compound	theory	remark	result
amorphous La0.9Sc0.1O1.5/SiGe interface	ML-r²SCAN with hybrid band edges	a learned potential made the glass; this method failed a lab check	conduction-band edge of La0.9Sc0.1O1.5 above that of SiGe 2.21 eV
amorphous Hf0.7Y0.3O1.85/InGaAs2 interface	ML-r²SCAN with hybrid band edges	a learned potential made the glass; this method failed a lab check	conduction-band edge of Hf0.7Y0.3O1.85 above that of InGaAs2 2.86 eV
amorphous Ti0.8Zn0.2O1.8/single-layer WSe2 interface	ML-r²SCAN with hybrid band edges	a learned potential made the glass; this method failed a lab check	conduction-band edge of Ti0.8Zn0.2O1.8 above that of WSe2 -0.05 eV
amorphous In0.9Si0.1O1.33N0.15 on 4H-SiC	ML-r²SCAN with hybrid band edges	a learned potential made the glass; this method failed a lab check	conduction-band edge of In0.9Si0.1O1.33N0.15 above that of 4H-SiC -1.85 eV
amorphous AlBN2 on AlGaAs2	ML-r²SCAN with hybrid band edges	a learned potential made the glass; this method failed a lab check	conduction-band edge of AlBN2 above that of AlGaAs2 1.26 eV
amorphous Ta2O5/single-layer WSe2 interface	ML-r²SCAN with hybrid band edges	a learned potential made the glass; this method failed a lab check	conduction-band edge of Ta2O5 above that of WSe2 0.24 eV
amorphous Al0.5Si0.5N1.17/Ge interface	ML-r²SCAN with hybrid band edges	a learned potential made the glass; this method failed a lab check	conduction-band edge of Al0.5Si0.5N1.17 above that of Ge 2.13 eV
amorphous Ga0.9Zn0.1O1.45/GaN interface	ML-r²SCAN with hybrid band edges	a learned potential made the glass; this method failed a lab check	conduction-band edge of Ga0.9Zn0.1O1.45 above that of GaN 0.30 eV